| formula | symmetry | system | theory | result |
|---|---|---|---|---|
| Ra3CdTa2O9 | P-3m1 | at 300 K | ML-DFT (r2SCAN) | isotopically pure lattice thermal conductivity 3.3 W/(m K) |
| Cs2K2ZrSe4 | P4_2/mcm, tetragonal | temperature: 300 | ML-r2SCAN+rVV10 | isotopically pure average lattice thermal conductivity at room temperature (r2SCAN, BTE) 0.40 W/(m K) |
| CsRb2TlAt4 | R-3m, rhombohedral | - | ML-DFT (r2SCAN) | isotopically pure average lattice thermal conductivity at room temperature (r2SCAN, BTE) 0.36 W/(m K) |
| Si2O(AsO4)2 | C2/m, monoclinic | calculated at 300 K | ML-DFT (r2SCAN) | isotopically pure lattice thermal conductivity 7.2 W/(m K) |
| Y2AsPAuO | P-1, triclinic | calculated at 300 K | ML-DFT (r2SCAN) | isotopically pure lattice thermal conductivity 2.24 W/(m K) |
| InGa7Se6 | P2 | - | ML-r2SCAN+rVV10 | isotopically pure average lattice thermal conductivity at room temperature (r2SCAN, BTE) 3.4 W/(m K) |
| Cd6SnO8 | P4_2/n, tetragonal | - | ML-DFT (r2SCAN) | isotopically pure average lattice thermal conductivity at room temperature (r2SCAN, BTE) 4.1 W/(m K) |
| lithium hexahydroxyplatinate (Li2Pt(OH)6) | P-3, trigonal | calculated at 300 K | ML-r2SCAN+rVV10 | isotopically pure lattice thermal conductivity 6.5 W/(m K) |
| Ta2Nb4O15 | P2_1, monoclinic | temperature: 300 | ML-r2SCAN+rVV10 | isotopically pure average lattice thermal conductivity at room temperature (r2SCAN, BTE) 2.72 W/(m K) |
| ordered HgSe0.25S0.75 | P3_121, trigonal | temperature: 300 | ML-r2SCAN+rVV10 | isotopically pure average lattice thermal conductivity at room temperature (r2SCAN, BTE) 0.71 W/(m K) |
| PbGd3Sn3TaO14 | P3_121, trigonal | temperature: 300 | ML-DFT (r2SCAN) | isotopically pure average lattice thermal conductivity at room temperature (r2SCAN, BTE) 1.39 W/(m K) |
| ordered Ba0.5Sr0.5NaP | P3_1, trigonal | calculated at 300 K | ML-r2SCAN+rVV10 | isotopically pure lattice thermal conductivity 1.67 W/(m K) |
| ordered Ca2Ge0.5Si0.5O4 | P2_1/m, monoclinic | - | ML-r2SCAN+rVV10 | isotopically pure average lattice thermal conductivity at room temperature (r2SCAN, BTE) 2.02 W/(m K) |
| ZnB10O16 | Pna2_1, orthorhombic | - | ML-DFT (r2SCAN) | isotopically pure average lattice thermal conductivity at room temperature (r2SCAN, BTE) 6.6 W/(m K) |
| Be4OS3 | Pmn2_1, orthorhombic | calculated at 300 K | ML-DFT (r2SCAN) | isotopically pure lattice thermal conductivity 60 W/(m K) |
| Sr12CaSn3Po16 | P1, triclinic | calculated at 300 K | ML-r2SCAN+rVV10 | isotopically pure lattice thermal conductivity 0.92 W/(m K) |
| BaTmFe4O7 | P2_1, monoclinic | calculated at 300 K | ML-r2SCAN+U | isotopically pure lattice thermal conductivity 1.91 W/(m K) |
| HgNd2O4 | I-42d | - | ML-r2SCAN+rVV10 | isotopically pure average lattice thermal conductivity at room temperature (r2SCAN, BTE) 2.66 W/(m K) |
| Ga6UO12 | R-3, rhombohedral | calculated at 300 K | ML-DFT (r2SCAN) | isotopically pure lattice thermal conductivity 4.0 W/(m K) |
| ordered InTa0.5Nb0.5O3 | Imm2, orthorhombic | calculated at 300 K | ML-DFT (r2SCAN) | isotopically pure lattice thermal conductivity 1.63 W/(m K) |
| HoInO3 | Ibca | temperature: 300 | ML-DFT (r2SCAN) | isotopically pure average lattice thermal conductivity at room temperature (r2SCAN, BTE) 9.9 W/(m K) |
| Ta4Ti2Mo4W3O35 | P1, triclinic | - | ML-DFT (r2SCAN) | isotopically pure average lattice thermal conductivity at room temperature (r2SCAN, BTE) 2.24 W/(m K) |
| Ba(N3)Br | P2_1/m, monoclinic | calculated at 300 K | ML-r2SCAN+rVV10 | isotopically pure lattice thermal conductivity 1.76 W/(m K) |
| Ag2ScRuO5 | Pnma, orthorhombic | - | ML-DFT (r2SCAN) | isotopically pure average lattice thermal conductivity at room temperature (r2SCAN, BTE) 2.17 W/(m K) |
| ordered In0.5Al0.5CrO3 | R3, rhombohedral | calculated at 300 K | ML-r2SCAN+U | isotopically pure lattice thermal conductivity 16.9 W/(m K) |
| germanium diarsenide (GeAs2) | Pbam, orthorhombic | calculated at 300 K | ML-DFT (r2SCAN) | isotopically pure lattice thermal conductivity 10.6 W/(m K) |
| Sc4N2Se3 | C2/m, monoclinic | calculated at 300 K | ML-DFT (r2SCAN) | isotopically pure lattice thermal conductivity 5.7 W/(m K) |
| Li2CdNiF6 | R3, rhombohedral | calculated at 300 K | ML-r2SCAN+U | isotopically pure lattice thermal conductivity 3.6 W/(m K) |
| AgZn2GaS4 | I-42m, tetragonal | calculated at 300 K | ML-DFT (r2SCAN) | isotopically pure lattice thermal conductivity 4.8 W/(m K) |
| Ca4TlGa3S10 | I4mm, tetragonal | - | ML-r2SCAN+rVV10 | isotopically pure average lattice thermal conductivity at room temperature (r2SCAN, BTE) 0.70 W/(m K) |
| LaSc3S6 | R-3, rhombohedral | - | ML-r2SCAN+rVV10 | isotopically pure average lattice thermal conductivity at room temperature (r2SCAN, BTE) 2.48 W/(m K) |
| Fe2P3O10Cl | Pc, monoclinic | calculated at 300 K | ML-DFT (r2SCAN) | isotopically pure lattice thermal conductivity 2.24 W/(m K) |